Approximate values from a learned model for materials that may not exist.

Within an ML model of a dielectric-dependent hybrid + spin-orbit coupling, β-Al0.25In0.5Ga1.25O3/β-In0.25Ga1.75O3 on β-Al0.25In0.25Ga1.5O3(010) (remark: this method failed a lab check) is found to have a hole barrier from the first layer into the second of 0.16 eV.
Within an ML model of a dielectric-dependent hybrid + spin-orbit coupling, the PbTiO3–BaxPb1−xHfO3 (x = 0.5) heterointerface on GdScO3(001) (remark: this method failed a lab check) is found to have a hole barrier from the first layer into the second of 0.52 eV.
Ba0.5Pb0.5Hf0.25Sn0.75O3/AgNbO3 on SrTiO3(001) was studied in an ML model of a dielectric-dependent hybrid + spin-orbit coupling (remark: this method failed a lab check), where its hole barrier from the first layer into the second equals -0.52 eV.
the CaHfO3–BaZrO3 heterointerface on PbSnO3(001) was studied in an ML model of a dielectric-dependent hybrid + spin-orbit coupling (remark: this method failed a lab check), where its hole barrier from the first layer into the second equals -0.02 eV.
Within an ML model of a dielectric-dependent hybrid + spin-orbit coupling, the KxAg1−xNbO3 (x = 0.5)–KxNa1−xSbO3 (x = 0.5) heterointerface on K0.5Ag0.5NbO3(001) (remark: this method failed a lab check) is found to have a hole barrier from the first layer into the second of 0.81 eV.
β-In0.25Ga1.75O3/β-Al1.25Ga0.75O3 on β-Al1.5In0.25Ga0.25O3(010) was studied in an ML model of a dielectric-dependent hybrid + spin-orbit coupling (remark: this method failed a lab check), where its hole barrier from the first layer into the second equals 0.08 eV.
Within an ML model of a dielectric-dependent hybrid + spin-orbit coupling, the NaSbO3–KNbxSb1−xO3 (x = 0.75) heterointerface on NdGaO3(001) (remark: this method failed a lab check) is found to have a hole barrier from the first layer into the second of -0.59 eV.
Within an ML model of a dielectric-dependent hybrid + spin-orbit coupling, the KTaO3–LaScxIn1−xO3 (x = 0.5) heterointerface on Sr0.5Ca0.5HfO3(001) (remark: this method failed a lab check) is found to have a hole barrier from the first layer into the second of 0.05 eV.
Within an ML model of a dielectric-dependent hybrid + spin-orbit coupling, BaSnO3/YSc0.5In0.5O3 on KTaO3(001) (remark: this method failed a lab check) is found to have a hole barrier from the first layer into the second of -0.60 eV.
the SrxPb1−xZrO3 (x = 0.5)–Ba0.5Sr0.5Zr0.25Sn0.75O3 heterointerface on KTaO3(001) was studied in an ML model of a dielectric-dependent hybrid + spin-orbit coupling (remark: this method failed a lab check), where its hole barrier from the first layer into the second equals 1.56 eV.
the LaAlO3–YxBi1−xScO3 (x = 0.5) heterointerface on NaSbO3(001) was studied in an ML model of a dielectric-dependent hybrid + spin-orbit coupling (remark: this method failed a lab check), where its hole barrier from the first layer into the second equals -1.13 eV.
Within an ML model of a dielectric-dependent hybrid + spin-orbit coupling, β-AlIn0.25Ga0.75O3/β-Al0.5In0.5GaO3 on β-Ga2O3(010) (remark: this method failed a lab check) is found to have a hole barrier from the first layer into the second of -0.29 eV.
Within an ML model of a dielectric-dependent hybrid + spin-orbit coupling, the β-(AlxGa1−x)2O3 (x = 0.25)–β-AlxIn1−xGaO3 (x = 0.75) heterointerface on β-Al1.25In0.5Ga0.25O3(001) (remark: this method failed a lab check) is found to have a hole barrier from the first layer into the second of 0.08 eV.
Within an ML model of a dielectric-dependent hybrid + spin-orbit coupling, the LaAlxIn1−xO3 (x = 0.5)–SrxPb1−xTiO3 (x = 0.5) heterointerface on PbTiO3(001) (remark: this method failed a lab check) is found to have a hole barrier from the first layer into the second of -1.11 eV.
the Ba0.5Pb0.5Hf0.5Sn0.5O3–SrZrxHf1−xO3 (x = 0.75) heterointerface on KTaO3(001) was studied in an ML model of a dielectric-dependent hybrid + spin-orbit coupling (remark: this method failed a lab check), where its hole barrier from the first layer into the second equals 0.74 eV.
Within an ML model of a dielectric-dependent hybrid + spin-orbit coupling, the CaZrO3–LaAlxSc1−xO3 (x = 0.75) heterointerface on SrTiO3(001) (remark: this method failed a lab check) is found to have a hole barrier from the first layer into the second of -0.40 eV.